crystal  space group  method  plasma frequency [eV]
MgAg₆Zn₅  No. 65  ML-r²SCAN  8.36
ScZr₃Mo₈  No. 160  ML-r²SCAN  4.87